Within ML-r2SCAN+U, Ba4SiPbO8 (R-3c, #167) (temp. 300 K) is found to have a κL (isotopically pure) of 1.9 W/m-K. CaAsF5 (Pbcm, #57) (temp. 300 K) was studied in ML-r2SCAN, where its κL (isotopically pure) equals 1.5 W/m-K. Within ML-r2SCAN, Sr4Pr2UAs2Se6 (P2_1, #4) (temp. 300 K) is found to have a κL (isotopically pure) of 3.0 W/m-K. Within ML-r2SCAN, Ti2Nb6V5Ge2O23 (P-421m) (at 300 K) is found to have a κL (isotopically pure) of 6 W/m-K. Ba2MnPdO6 (I-43m, #217) (temp. 300 K) was studied in ML-r2SCAN+U, where its κL (isotopically pure) equals 5 W/m-K. In3IBr2O3 (Pmmn, #59) (temperature: 300) was studied in ML-r2SCAN, where its isotope-pure κph at T = 300 K, averaged over directions (BTE, r2SCAN) equals 2.6 W/m-K. Ag2ZnGeS4 (Pc, #7) was studied in ML-r2SCAN, where its isotope-pure κph at T = 300 K, averaged over directions (BTE, r2SCAN) equals 0.7 W/m-K. Tl4Zr2Si3O12 (R-3c) was studied in ML-r2SCAN, where its isotope-pure κph at T = 300 K, averaged over directions (BTE, r2SCAN) equals 1.0 W/m-K. Within ML-r2SCAN+U, Ba2NpMn2FeSe6O24 (P1) (at 300 K) is found to have a κL (isotopically pure) of 1.1 W/m-K. Within ML-r2SCAN+rVV10, Li4Mg2GeSe2 (P-3m1, #164) (temperature: 300) is found to have an isotope-pure κph at T = 300 K, averaged over directions (BTE, r2SCAN) of 4 W/m-K. Within ML-r2SCAN, BaSn4(PO4)6 (R-3, #148) (temp. 300 K) is found to have a κL (isotopically pure) of 1.8 W/m-K. Within ML-r2SCAN+rVV10, Ag3BiS3 (R3c, #161) is found to have an isotope-pure κph at T = 300 K, averaged over directions (BTE, r2SCAN) of 0.5 W/m-K.